Estimated by a model fitted to DFT

[ML-r2SCAN+rVV10] CsCl-type SmRh(111)/bcc Li(110) interface: W_sep = 2 J m-2